Machine-learning estimates, not calculations

NbSe2(0001) [P6_3/mmc]/YB4(100) [P4/mbm] / ML-r2SCAN+rVV10 / W_sep: 1.51 J/m2